amorphous Nb₁₃.₂Zr₉.₃P₇.₅O₇₀.₁ was studied in ML-r2SCAN with HSE06's shift (remark: a learned potential made the glass; this method failed a lab check), where its predicted Tauc gap equals 4.4 eV.
Bi₄Te₃S₃ (2L) was studied in ML-r2SCAN+rVV10 (remark: this method failed a lab check), where its work of separation equals 0.28 J/m².
tetragonal ScIr₂Al₂ [P4/mbm] was studied in ML-r²SCAN, where its formation energy equals -1.0 eV/atom.
Within ML-r2SCAN+U, Cu2ZnPtO4 [Cmmm] is found to have a shear modulus of 35 GPa.
the tetragonal SrZrO₃ (1 1 1) surface [P4mm] (from the bulk band edges) was studied in ML-r²SCAN, where its ionization potential equals 5.3 eV.
Within ML-HSE, amorphous Mg₂₀.₉Si₁₁.₇Ta₄Al₃.₆O₅₉.₈ (remark: a learned potential made the glass) is found to have a predicted gap with tail states of 5.3 eV.
Within ML-HSE, silicon on the aluminum site in tetragonal ZnAl₂Sb₄ [I4̄] (remark: further charges may be stable) is found to have a transition level above valence band (+1/0) of 1.2 eV.
monoclinic Mo₉NiSi₆ [Cm] was studied in ML-r²SCAN, where its mean linear thermal expansion at 300 K equals 7 ppm/K.